None of the values below was calculated or measured; each is a machine-learned estimate of what the named method would yield. Some random noise has been added.

We report the ML-estimated r2SCAN+rVV10 impurity-modified work of separation for the copper(111)/C40-structured tantalum disilicide (0001) interface with 1/4 ML of sulfur (remark: this method has passed no lab check, and failed one on pairs that react) as 1.87 J/m².
The ML-estimated HSE06 hybrid DFT number for the pair binding energy (> 0 is attractive) for neutral defects of the N_i-Zr_i complex in zinc-blende Si0.5Ge0.5 (F-43m, chemically ordered alloy) is 2.1 eV.
This section concerns Te on Se's site next to interstitial Al in 2H-WSe2 (P63/mmc), whose complex binding energy (positive if bound) for neutral defects in ML-estimated HSE06 hybrid DFT is 0.4 eV.
According to ML-estimated HSE06 hybrid DFT, the interstitial-to-cluster binding energy for a vacancy with three Mg on neighbouring lattice sites in Si-I with one gold atom in an interstitial position attached (remark: all defects neutral) equals 4.00 eV.
With ML-estimated HSE06 hybrid DFT, the binding energy Eb (positive if bound) for neutral pair from neutral constituents for a defect pair of a Zn interstitial defect and C on the Ge site in zinc-blende GeSi (ordered alloy phase) is 0.93 eV.
For interstitial Cu next to interstitial F in zinc-blende SiGe (F-43m, an ordered alloy), we find the ML-estimated HSE06 hybrid DFT binding energy for neutral defects (positive if bound) to be 1.0 eV.
The incremental interstitial binding energy for diamond cubic Si (Fd-3m) containing the lithium interstitial attached to the dopant-decorated vacancy Ge4V (remark: all defects neutral), according to ML-estimated HSE06 hybrid DFT, is about 1.4 eV.
If ML-estimated r2SCAN meta-GGA is used for lanthanum(111) on B-terminated aluminium diboride-structured zirconium diboride (0001) with 1.0e15 atoms/cm² of oxygen where the two meet (remark: not checked against measurements), the resulting relaxed adhesion energy (work per area to split the interface, minimized over which surface keeps the impurity) is about 0.3 J/m².
Within the ML-estimated r2SCAN+rVV10 approximation, the work of separation (relaxed separated slabs minus the joined interface, per unit area, with the impurity on its preferred side) for tin(100)/rock salt-structured titanium nitride (001) with sulfur impurities at 1.1e15 cm⁻² between film and substrate (remark: this method has passed no lab check, and failed one on pairs that react) takes the value about 1.2 J/m².
For tin(100) bonded to B-terminated aluminium diboride-structured scandium diboride (11-21) with chromium at an areal density of 9.5 nm^-2 in between (remark: this method has passed no lab check, and failed one on pairs that react), we find the ML-estimated r2SCAN+rVV10 separation energy per unit area (after relaxation, impurity kept on the side that minimizes the energy) to be 2.96 J/m².
Checked the ML-estimated r2SCAN+rVV10 relaxed interfacial work of separation for a film of rhodium(111) on hafnium oxide (001) (tetragonal zirconia type) with 9.2e14 atoms/cm² of aluminum at the interface (remark: this method failed a lab check: a work of adhesion's change between two substrates) and got about 1.9 J/m².
Within ML-estimated HSE06 hybrid DFT, the binding energy (positive if they attract) (between neutral defects) for Se on N's site next to Se on N's site in wurtzite AlN (P63mc) comes to about 0.33 eV.
For a system consisting of tantalum(110) on BaO-terminated cubic perovskite-structured barium titanate (001) with magnesium at 13.7 atoms per nm² where the two meet (remark: not checked against measurements), the ML-estimated r2SCAN meta-GGA relaxed work of adhesion is 0.7 J/m².
Result for the vacancy-dopant cluster SbMgV in diamond cubic Si (Fd-3m), ML-estimated HSE06 hybrid DFT level, total association energy (energy released when the vacancy and all dopants come together, all species neutral): about 4.46 eV.
